Surrogate-model predictions

{"formula": "Hf0.5Zr0.5O2 in hafnia's polar orthorhombic form, with Hf and Zr in alternate (001) planes", "case": "Cu interstitial carrying total charge +1", "xc": "ML-HSE06", "long-range migration barrier [eV]": 1.15}
{"formula": "zinc-blende GaAs", "case": "complex of Se substituting for As and the Ga vacancy", "xc": "estimated HSE06", "remark": "shallow levels aren't counted", "ε(-1/-2) referenced to the valence band edge [eV]": 0.45}
{"formula": "monoclinic HfO2", "case": "complex of interstitial Cu and a Hf atom at an interstitial site", "xc": "ML-predicted HSE06", "fixed-charge binding energy for Cu_i(+1) + Hf_i(+4) → Cu_i–Hf_i(+5) [eV]": -0.3}
{"formula": "β-Si3N4", "case": "one Sb atom in place of a host Si atom with Al occupying one Si site as its nearest neighbour", "xc": "ML-HSE06", "association energy for Al_Si(-1) + Sb_Si(+1) → Al_Si–Sb_Si(0) [eV]": 0.59}
{"formula": "h-BN", "case": "single Al atom replacing B as a nearest neighbour of interstitial F", "xc": "ML-predicted HSE06", "binding energy at E_F = the valence band's top [eV]": 0.97}
{"formula": "bulk 2H-WS2", "case": "cadmium at a tungsten site paired with a Ti_W substitution", "xc": "estimated HSE06", "fixed-charge binding energy (q = -3) [eV]": -0.64}
{"formula": "α-quartz SiO2", "case": "O vacancy next to an extra, interstitial F atom", "xc": "surrogate HSE06", "Fermi-level-dependent binding energy at the valence band's top [eV]": 1.86}
{"formula": "In2O3", "sg": "Ia-3", "case": "Ta_In with a neighbouring V_In with charge -1, bixbyite", "xc": "estimated HSE06", "migration barrier [eV]": 3.09}
{"formula": "crystalline InGaZnO4, with Ga and Zn ordered in rows", "case": "1NN complex of one Sn atom in place of a host In atom with Si occupying one In site", "xc": "ML-estimated HSE06", "pair binding energy at total charge +2 [eV]": -0.28}
{"formula": "rock-salt MgO", "case": "Cl replacing an O atom paired with Sn in place of one Mg atom", "xc": "estimated HSE06", "binding energy (positive if they attract) (Cl_O(+1) + Sn_Mg(-1) + e⁻ → Cl_O–Sn_Mg(-1)) [eV]": 1.01}
{"formula": "α-Al2O3", "sg": "R-3c", "case": "single H interstitial and the Mn_Al substitutional defect side by side", "xc": "ML-predicted HSE06", "reaction energy gain for Mn_Al(-2) + H_i(-1) → Mn_Al–H_i(-3) [eV]": -0.29}
{"formula": "diamond", "case": "La on C's site next to O on C's site", "xc": "ML-HSE06", "remark": "shallow levels aren't counted", "ε(-1/-2) above the valence band maximum [eV]": 4.85}